# Values estimated by a neural network for known or invented materials

Compound	Space group	Functional	Bulk modulus B [GPa]
trigonal NaAlGe2Si	P3m1	ML-r2SCAN	48